ML-r2SCAN predicts that SrLaB4 (P4/mmm) has a predicted band gap of 0.00 eV. ML-r2SCAN+rVV10 predicts that Cs2Tl2PdSn2Te9 (P4/mbm) has a heat of formation of -0.49 eV per atom.